{"formula": "LaY2Ge2", "sg": "I4/mmm", "xc": "ML-r²SCAN", "absorptive part of the interband relative permittivity at 1 eV": 17.4}
{"formula": "monoclinic La₂Mg₃Sn₂", "sg": "C2/m, #12", "xc": "ML-r²SCAN", "absorptive part of the interband relative permittivity at 1 eV": 26.1}
{"formula": "tetragonal AlZr₅Sc₄", "sg": "P4/mmm, #123", "xc": "ML-r²SCAN", "absorptive part of the interband relative permittivity at 1 eV": 42.1}
{"formula": "Sr2Pt3ZnAl4", "sg": "P-4m2", "xc": "ML-r²SCAN", "absorptive part of the interband relative permittivity at 1 eV": 35.8}
{"formula": "monoclinic Mg₂Zn₃Cu₇", "sg": "P2/m, #10", "xc": "ML-r²SCAN", "absorptive part of the interband relative permittivity at 1 eV": 33.1}
{"formula": "Si2Mg2Ti", "sg": "I4/mmm", "xc": "ML-r²SCAN", "absorptive part of the interband relative permittivity at 1 eV": 21.3}
{"formula": "orthorhombic In₄BiTe₂S", "sg": "Pmmn, #59", "xc": "ML-r2SCAN+rVV10", "absorptive part of the interband relative permittivity at 1 eV": 17.0}
{"formula": "rhombohedral Ca₈P₃CSe₃", "sg": "R3̄m, #166", "xc": "ML-r²SCAN", "absorptive part of the interband relative permittivity at 1 eV": 2.06}